Surrogate-model predictions

Gd₂BiO₂(101) (I4/mmm)/Rh₂P(111) (Fm3̄m) interface by ML-estimated r2SCAN+rVV10 → ideal work of separation 1.61 J m⁻²
Cu₃Au(111) (Pm3̄m)/YMg(100) (Pm3̄m) interface by ML-estimated r2SCAN+rVV10 → ideal work of separation 2.82 J m⁻²
PtSe₂(0001) (P3̄m1)/CdTe(110) (F4̄3m) interface by ML-estimated r2SCAN+rVV10 (remark: this method failed a lab check: work of separation) → ideal work of separation 0.26 J m⁻²
Sn(110) (I4₁/amd)/Pr(0001) (P6₃/mmc) interface by ML-estimated r2SCAN+rVV10 → ideal work of separation 2.26 J m⁻²
PbZrO₃(100) (Pbam)/Cu₃TaSe₄(110) (P4̄3m) interface by ML-estimated r2SCAN+rVV10 → ideal work of separation 0.55 J m⁻²
ZrMo₂(111) (Fd3̄m)/CaCd₂Sb₂(0001) (P3̄m1) interface by ML-estimated r2SCAN+rVV10 (remark: this method failed a lab check: work of separation) → ideal work of separation 2.61 J m⁻²
Co(0001) in contact with rock salt-type VC(110) by ML-estimated r2SCAN+rVV10 (remark: this method has passed no lab check, and failed one on pairs that react) → ideal work of separation 4.72 J m⁻²
InGaO₃(0001) (P6₃/mmc)/SrGd₂O₄(100) (Pnma) interface by ML-estimated r2SCAN+rVV10 → ideal work of separation 2.1 J m⁻²